ML-r²SCAN gives melt-quenched amorphous Mn–Na (83 at.% Mn and 17 at.% Na) (remark: a learned potential made the glass) a formation energy per atom of 0.3 eV atom⁻¹.
ML-r²SCAN gives amorphous C81B13Zn6 (remark: a learned potential made the glass) a formation energy per atom of 0.3 eV atom⁻¹.
ML-r2SCAN+rVV10 predicts that amorphous Y33B24W23Si20 oxide (remark: a learned potential made the glass) has a formation energy per atom of -2.9 eV atom⁻¹.
ML-r2SCAN+rVV10 gives glassy ZnSnAlHfOx (Zn:Sn:Al:Hf = 58:29:11:2) (remark: a learned potential made the glass) a formation energy per atom of -1.9 eV atom⁻¹.
ML-r2SCAN+rVV10 predicts that glassy Ge–B–Te–Se (38 at.% Ge, 20 at.% B, 36 at.% Te and 6 at.% Se) (remark: a learned potential made the glass) has a formation energy per atom of 0.1 eV atom⁻¹.
ML-r2SCAN+rVV10 predicts that amorphous Al67Ba18Nb13Cu2 oxide (remark: a learned potential made the glass) has a formation energy per atom of -3.2 eV atom⁻¹.
ML-r2SCAN+rVV10 predicts that amorphous Si24Sb3Se73 (remark: a learned potential made the glass) has a formation energy per atom of -0.3 eV atom⁻¹.
ML-r2SCAN+rVV10 predicts that glassy TaTiSiOx (Ta:Ti:Si = 68:22:10) (remark: a learned potential made the glass) has a formation energy per atom of -3.1 eV atom⁻¹.
ML-r2SCAN+rVV10 predicts that glassy lutetium zirconium oxide (Zr/(Lu+Zr) = 0.05) (remark: a learned potential made the glass) has a formation energy per atom of -3.7 eV atom⁻¹.
ML-r2SCAN+rVV10 predicts that amorphous Si80Sn20 oxynitride with 41% N (remark: a learned potential made the glass) has a formation energy per atom of -1.9 eV atom⁻¹.
ML-r2SCAN+rVV10 gives glassy phosphorus tantalum oxide (P0.61Ta0.39O2.5) (remark: a learned potential made the glass) a formation energy per atom of -2.6 eV atom⁻¹.
ML-r²SCAN gives melt-quenched amorphous Na–W–B (55 at.% Na, 25 at.% W and 20 at.% B) (remark: a learned potential made the glass) a formation energy per atom of 0.1 eV atom⁻¹.
ML-r2SCAN+rVV10 gives glassy In–Ge–Se (17 at.% In, 22 at.% Ge and 61 at.% Se) (remark: a learned potential made the glass) a formation energy per atom of -0.4 eV atom⁻¹.
ML-r²SCAN gives melt-quenched amorphous Hf–W (72 at.% Hf and 28 at.% W) (remark: a learned potential made the glass) a formation energy per atom of 0.2 eV atom⁻¹.
ML-r2SCAN+rVV10 predicts that glassy PbSiLaWOx (Pb:Si:La:W = 40:39:11:10) (remark: a learned potential made the glass) has a formation energy per atom of -2.5 eV atom⁻¹.
ML-r2SCAN+rVV10 gives glassy NbZrGeOx (Nb:Zr:Ge = 59:24:17) (remark: a learned potential made the glass) a formation energy per atom of -2.8 eV atom⁻¹.